Estimated by a model fitted to DFT

According to ML-r2SCAN+rVV10, I41/amd Mo2N(100) on Pm-3m TmMg(110) has a work of separation per unit area of 3.04 J/m^2.

At the ML-r2SCAN+rVV10 level, Fm-3m Co2MnGe(100) on P63/mmc Ru(10-10) shows a work of separation per unit area of 5.24 J/m^2.

At the ML-r2SCAN+rVV10 level, rutile IrO2 (110) deposited on L12 NbIr3 (100) shows a work of separation per unit area of 4.03 J/m^2.

According to ML-r2SCAN+rVV10, bcc W (111) deposited on orthorhombic PbCl2 (001) (remark: this method failed a lab check: work of separation) has a work of separation per unit area of 1.49 J/m^2.

According to ML-r2SCAN+rVV10, pyrite-type RuTe2 (111) deposited on hexagonal BN (0001) has a work of separation per unit area of 0.33 J/m^2.

According to ML-r2SCAN+rVV10, Ca(111) on AlN(10−10) (wurtzite structure) (remark: this method failed its lab check) has an interface separation energy of 1.76 J/m^2.

According to ML-r2SCAN+rVV10, ε-ZnO2H2 (010) deposited on trigonal SrMg2Sb2 (10-11) has a work of separation per unit area of 1.1 J/m^2.

According to ML-r2SCAN+rVV10, hcp Tl (0001) deposited on orthorhombic FeAl3Si2 (001) has a work of separation per unit area of 1.47 J/m^2.

At the ML-r2SCAN+rVV10 level, hexagonal Pt2B (0001) deposited on trigonal SrGeTeO6 (0001) (remark: this method failed a lab check: work of separation) shows a work of separation per unit area of 0.71 J/m^2.

According to ML-r2SCAN+rVV10, P63/mmc MoS2(0001) on F-43m ZnSe(110) has a work of separation per unit area of 0.25 J/m^2.

At the ML-r2SCAN+rVV10 level, fcc Pb (100) deposited on tetragonal CuAlS2 (101) (remark: this method failed a lab check: work of separation) shows a work of separation per unit area of 0.56 J/m^2.

At the ML-r2SCAN+rVV10 level, hexagonal SrPd5 (10-10) deposited on Heusler Co2MnGe (111) shows a work of separation per unit area of 4.09 J/m^2.

According to ML-r2SCAN+rVV10, marcasite-type NiSb2 (010) deposited on orthorhombic NiSi (011) has a work of separation per unit area of 2.08 J/m^2.

At the ML-r2SCAN+rVV10 level, hexagonal ScB2 (0001) deposited on rhombohedral TlBiTe2 (0001) (remark: this method failed a lab check: work of separation) shows a work of separation per unit area of 1.75 J/m^2.

At the ML-r2SCAN+rVV10 level, I4/mcm Mo5Si3(101) on R-3 MgPdF6(01-12) (remark: this method failed a lab check: work of separation) shows a work of separation per unit area of 3.75 J/m^2.

At the ML-r2SCAN+rVV10 level, Cmmm Ta5B6(010) on Fm-3m ZrN(100) shows a work of separation per unit area of 4.4 J/m^2.

At the ML-r2SCAN+rVV10 level, bcc Nb (110) deposited on cubic Cu3Au (110) shows a work of separation per unit area of 3.79 J/m^2.

According to ML-r2SCAN+rVV10, P6422 TaSi2(0001) on Fm-3m Al(100) has a work of separation per unit area of 2.96 J/m^2.

At the ML-r2SCAN+rVV10 level, Pm-3m NdCd(110) on P63/mmc Dy(10-10) shows a work of separation per unit area of 1.85 J/m^2.

According to ML-r2SCAN+rVV10, tetragonal InGaSb2 (100) [zincblende (110)] deposited on cubic KMgF3 (110) has a work of separation per unit area of 0.41 J/m^2.

At the ML-r2SCAN+rVV10 level, cubic Mo3Ga (100) deposited on ferroelectric orthorhombic ZrO2 (100) (remark: this method failed a lab check: work of separation) shows a work of separation per unit area of 2.15 J/m^2.

According to ML-r2SCAN+rVV10, hexagonal Nb3S4 (10-10) deposited on cubic Mg2Sn (110) (remark: this method failed a lab check: work of separation) has a work of separation per unit area of 1.3 J/m^2.

At the ML-r2SCAN+rVV10 level, tetragonal PdHg (101) deposited on hexagonal NiAs (10-11) shows a work of separation per unit area of 2.01 J/m^2.

At the ML-r2SCAN+rVV10 level, cubic Co2MnGa (110) deposited on CrB-type TaB (010) shows a work of separation per unit area of 5.02 J/m^2.

According to ML-r2SCAN+rVV10, bcc Mo (100) deposited on tetragonal TaO2 (100) has a work of separation per unit area of 2.39 J/m^2.

According to ML-r2SCAN+rVV10, tetragonal TiGa3 (101) deposited on orthorhombic Sr2PdO3 (001) (remark: this method failed a lab check: work of separation) has a work of separation per unit area of 0.95 J/m^2.

At the ML-r2SCAN+rVV10 level, hexagonal NbN (10-10) deposited on trigonal MgAl2C2 (0001) (remark: this method failed a lab check: work of separation) shows a work of separation per unit area of 1.82 J/m^2.

According to ML-r2SCAN+rVV10, Au (001) on MgSiN2 (100) (β-NaFeO2 type) (remark: this method failed its lab check) has an interface separation energy of 1.54 J/m^2.

At the ML-r2SCAN+rVV10 level, P-6m2 InSe(0001) on P-3m1 Li2CeN2(0001) shows a work of separation per unit area of 0.39 J/m^2.

According to ML-r2SCAN+rVV10, Y(0001) on WSi-ended W5Si3(110) (W5Si3 structure) (remark: this method has passed no lab check, and failed one on pairs that react) has an interface separation energy of 3.56 J/m^2.

At the ML-r2SCAN+rVV10 level, cubic GaSb (110) deposited on stannite Cu2CdSnTe4 (001) shows a work of separation per unit area of 0.36 J/m^2.

At the ML-r2SCAN+rVV10 level, CrB-type TaB (001) deposited on rhombohedral CdCN2 (01-12) (remark: this method failed a lab check: work of separation) shows a work of separation per unit area of 1.9 J/m^2.